Surrogate-model predictions

Q: What does ML-predicted HSE06 give for interstitial Li paired with the Cu_i defect at nearest-neighbour distance in Hf0.5Zr0.5O2 in hafnia's polar orthorhombic form, with Hf and Zr in alternate (001) planes (remark: shallow levels aren't counted)?
A: The ε(+3/+2) referenced to the valence band edge is 2.11 eV.

Q: What does estimated HSE06 give for a vacant Zn site with an interstitial Cr atom as its nearest neighbour in wurtzite ZnO (remark: shallow levels aren't counted)?
A: The transition level above valence band (+1/0) is 1.17 eV.

Task: estimate the ML-estimated HSE06 result for Na on Zn's site next to W on Zn's site in zinc-blende ZnS (remark: shallow levels aren't counted).
Answer: 0/-1 thermodynamic level (from VBM) 2.48 eV

Q: What does ML-HSE06 give for an interstitial Al atom adjacent to Be at a site normally held by Al in wurtzite AlN (remark: shallow levels aren't counted)?
A: The transition level above valence band (+2/0) is 4.46 eV.